compound	method	remark	result
β-In$_{0.5}$Ga$_{1.5}$O$_3$/β-Al$_{0.25}$In$_{0.25}$Ga$_{1.5}$O$_3$, pseudomorphic on β-Ga$_2$O$_3$(010)	an ML model of a dielectric-dependent hybrid with spin–orbit coupling	this method failed a lab check	CBO (β-Al$_{0.25}$In$_{0.25}$Ga$_{1.5}$O$_3$ − β-In$_{0.5}$Ga$_{1.5}$O$_3$) 0.49 eV
PbZr0.25Ti0.75O3/Ba0.5Ca0.5Ge0.75Ti0.25O3 on KTaO3(001)	an ML model of a dielectric-dependent hybrid with spin–orbit coupling	this method failed a lab check	CBO (Ba$_{0.5}$Ca$_{0.5}$Ge$_{0.75}$Ti$_{0.25}$O$_3$ − PbZr$_{0.25}$Ti$_{0.75}$O$_3$) 0.26 eV
LaAl$_{0.25}$Sc$_{0.75}$O$_3$/KTaO$_3$, pseudomorphic on KTaO$_3$(001)	an ML model of a dielectric-dependent hybrid with spin–orbit coupling	this method failed a lab check	CBO (KTaO$_3$ − LaAl$_{0.25}$Sc$_{0.75}$O$_3$) -2.64 eV
La$_{0.5}$Bi$_{0.5}$GaO$_3$/KNbO$_3$, pseudomorphic on K$_{0.5}$Ag$_{0.5}$TaO$_3$(001)	an ML model of a dielectric-dependent hybrid with spin–orbit coupling	this method failed a lab check	CBO (KNbO$_3$ − La$_{0.5}$Bi$_{0.5}$GaO$_3$) -1.72 eV
β-Ga$_2$O$_3$/β-Al$_{1.25}$Ga$_{0.75}$O$_3$, pseudomorphic on β-AlGaO$_3$($\bar{2}$01)	an ML model of a dielectric-dependent hybrid with spin–orbit coupling	this method failed a lab check	CBO (β-Al$_{1.25}$Ga$_{0.75}$O$_3$ − β-Ga$_2$O$_3$) 1.09 eV
PbHfO$_3$/Ba$_{0.5}$Pb$_{0.5}$SnO$_3$, pseudomorphic on BaHf$_{0.5}$Sn$_{0.5}$O$_3$(001)	an ML model of a dielectric-dependent hybrid with spin–orbit coupling	this method failed a lab check	CBO (Ba$_{0.5}$Pb$_{0.5}$SnO$_3$ − PbHfO$_3$) -1.37 eV
β-Al$_{0.5}$Ga$_{1.5}$O$_3$/β-Al$_{1.25}$In$_{0.5}$Ga$_{0.25}$O$_3$, pseudomorphic on β-Al$_{1.25}$Ga$_{0.75}$O$_3$(001)	an ML model of a dielectric-dependent hybrid with spin–orbit coupling	this method failed a lab check	CBO (β-Al$_{1.25}$In$_{0.5}$Ga$_{0.25}$O$_3$ − β-Al$_{0.5}$Ga$_{1.5}$O$_3$) -0.08 eV
β-Ga$_2$O$_3$/β-Al$_{0.5}$In$_{0.5}$GaO$_3$, pseudomorphic on β-Al$_{0.75}$Ga$_{1.25}$O$_3$(001)	an ML model of a dielectric-dependent hybrid with spin–orbit coupling	this method failed a lab check	CBO (β-Al$_{0.5}$In$_{0.5}$GaO$_3$ − β-Ga$_2$O$_3$) -0.11 eV
β-In$_{0.25}$Ga$_{1.75}$O$_3$/β-AlGaO$_3$, pseudomorphic on β-Al$_{0.75}$In$_{0.5}$Ga$_{0.75}$O$_3$(001)	an ML model of a dielectric-dependent hybrid with spin–orbit coupling	this method failed a lab check	CBO (β-AlGaO$_3$ − β-In$_{0.25}$Ga$_{1.75}$O$_3$) 0.97 eV
PbZr0.75Ti0.25O3/PbHfO3 on Ba0.5Ca0.5ZrO3(001)	an ML model of a dielectric-dependent hybrid with spin–orbit coupling	this method failed a lab check	CBO (PbHfO$_3$ − PbZr$_{0.75}$Ti$_{0.25}$O$_3$) 0.07 eV
SrSnO$_3$/NaSbO$_3$, pseudomorphic on PbTiO$_3$(001)	an ML model of a dielectric-dependent hybrid with spin–orbit coupling	this method failed a lab check	CBO (NaSbO$_3$ − SrSnO$_3$) -1.64 eV
interface of BiAl₀.₂₅Sc₀.₇₅O₃ with LaGaO₃, coherently strained to (001)-oriented SrTiO₃	an ML model of a dielectric-dependent hybrid with spin–orbit coupling	this method failed a lab check	CBO (LaGaO$_3$ − BiAl$_{0.25}$Sc$_{0.75}$O$_3$) 1.25 eV